Rough figures, taken from calculations and perturbed at random

Formula  Space group  Case  Method  Remark  Result
cubic In2O3  -  first-neighbour pair formed by N occupying one O site and F at a site normally held by O  approximate HSE06  F_O–N_O(+5) may not be converged  ε(+5/+4) − E_V 1.31 eV
α-quartz GeO2  P3121  nearest-neighbor pair of a Hf_Ge substitution and Al substituting for Ge  approximate HSE06  -  fixed-charge binding energy for Al_Ge(-1) + Hf_Ge(0) → Al_Ge–Hf_Ge(-1) -0.15 eV
silicon  -  Se_Si-Si_i complex  approximate HSE06  Se_Si–Si_i(0) has rearranged away from the named sites  complex binding energy for total charge 0 2.96 eV
hexagonal GaN  -  substitutional Mn on the Ga site with the P_N substitutional defect as its nearest neighbour  approximate HSE06  -  charge-conserving binding energy for Mn_Ga(-1) + P_N(0) → Mn_Ga–P_N(-1) -0.17 eV
α-Al2O3  -  substitutional F on the O sublattice next to Zr on the Al site  approximate HSE06  -  0/-1 thermodynamic level below the CBM 1.75 eV
w-AlN  -  interstitial N beside substitutional Hf on the Al sublattice  approximate HSE06  -  defect-pair binding energy for Hf_Al(+1) + N_i(-1) → Hf_Al–N_i(0) 1.63 eV
α-quartz SiO2  -  complex of C in place of one Si atom and an O vacancy  approximate HSE06  C_Si–v_O(0) may not be converged; C_Si–v_O(0) has rearranged away from the named sites  binding energy (positive if they attract) (C_Si(0) + v_O(0) → C_Si–v_O(0)) 0.53 eV
HfO2  Pca21  nearest-neighbor pair of Ti replacing a Hf atom and a Si atom occupying a Hf site  approximate HSE06  -  (+1/0) level measured from the valence band maximum 0.92 eV
periclase (MgO)  -  O vacancy next to one Al atom in place of a host Mg atom  approximate HSE06  -  complex binding energy, Al_Mg(+1) + v_O(+2) → Al_Mg–v_O(+3) -0.89 eV
C  Fd-3m  nearest-neighbor pair of substitutional Be on the C sublattice and Be on the C site  approximate HSE06  -  binding energy (positive if they attract) (Be_C(-1) + Be_C(0) → Be_C–Be_C(-1)) 2.85 eV
B4 ZnO  -  single N atom replacing O immediately neighbouring Li on the Zn sublattice  approximate HSE06  the host may rearrange around Li_Zn–N_O(+2)  (+2/-1) level measured from the valence band maximum 1.4 eV
Hf0.5Zr0.5O2 in hafnia's polar orthorhombic form, with Hf and Zr in alternate (001) planes  -  Al on Zr's site next to La on Zr's site  approximate HSE06  the host may rearrange around Al_Zr–La_Zr(0)  binding energy (positive if they attract) (between neutral defects) 1.86 eV
crystalline InGaZnO4, with Ga and Zn ordered in rows  -  vacancy on the In sublattice with N substituting for O as its nearest neighbour  approximate HSE06  the host may rearrange around v_In(0)  binding energy in the neutral charge state 2.89 eV
2H-WS2  P63/mmc  vacancy of S next to a vacancy of S  approximate HSE06  v_S–v_S(-2) has its parts in two layers  binding energy (positive if they attract) (v_S(-1) + v_S(-1) → v_S–v_S(-2)) -0.15 eV
bulk 2H-WSe2  -  interstitial Mn in the +2 charge state, unpaired electrons: 5  approximate r2SCAN  -  long-range migration barrier (within the (0 0 1) plane) 0.45 eV
bromellite (BeO)  -  complex of fluorine at an oxygen site and fluorine on the oxygen site  approximate HSE06  -  thermodynamic charge transition level (+2/0) from the valence band 6.56 eV
β-Ga2O3  -  interstitial Li immediately neighbouring Be on the Ga sublattice  approximate HSE06  -  complex binding energy, Be_Ga(-1) + Li_i(+1) → Be_Ga–Li_i(0) 0.89 eV
hafnon, HfSiO4  -  silicon replacing a hafnium atom next to a vacant hafnium site  approximate HSE06  -  position of the -1/-2 level above the VBM 1.82 eV
zinc-blende GaAs  F-43m  Cu at a Ga site paired with a V_As vacancy  approximate HSE06  v_As can rearrange into a lower defect  binding energy (positive if they attract) (Cu_Ga(0) + v_As(+1) → Cu_Ga–v_As(+1)) 1.49 eV
hexagonal La2O3  -  N_O substitutional defect with N on the O sublattice as its nearest neighbour  approximate HSE06  the host may rearrange around N_O(+2); a level of N_O–N_O may be missing  binding energy (attraction positive) for N_O(0) + N_O(+2) → N_O–N_O(+2) 3.4 eV
4H-SiC  -  B on C's site next to P on Si's site  approximate HSE06  -  binding energy with pair and constituents neutral 4.37 eV
Si2N2O  -  C interstitial [0], orthorhombic  approximate HSE06  At the highest saddle the closed shell isn't the lowest electronic state  migration energy (in all three dimensions) 3.26 eV
monoclinic ZrO2  -  Ti replacing a Zr atom next to the O vacancy  approximate HSE06  -  transition level above valence band (0/-1) 4.67 eV
germanium  -  Al_Ge-Ga_Ge complex  approximate HSE06  Al_Ge–Ga_Ge(0) may not be converged  complex binding energy for total charge 0 -0.18 eV
zinc-blende InP  -  Zn atom occupying an In site beside C substituting for P  approximate HSE06  -  pair binding energy at total charge -2 -0.61 eV
zircon (ZrSiO4)  -  substitutional La on the Zr site with one F atom in place of a host O atom as its nearest neighbour  approximate HSE06  -  stabilization energy of the pair in F_O(+1) + La_Zr(0) → F_O–La_Zr(+1) -0.02 eV
YOF  -  Pd_int in charge state 0, rhombohedral  approximate r2SCAN  -  migration barrier (within the (0 0 1) plane) 1.07 eV
molybdenite (MoS2)  P63/mmc  C_S substitutional defect directly beside Re at a site normally held by Mo  approximate HSE06  -  E(+1/0) − E_VBM 0.12 eV
ZnSe  -  Al_Zn-V_Zn pair carrying total charge -1, zinc-blende  approximate HSE06  -  kinetic barrier to long-range diffusion (in all three dimensions) 1.67 eV
LaAlO3  -  0 state of interstitial Ge atoms, rhombohedral  approximate r2SCAN  r2SCAN's barrier changed by -0.39 eV from the smaller supercell to the larger, so it may not be converged in the cell's size  hopping barrier for long-range diffusion (in all three dimensions) 1.44 eV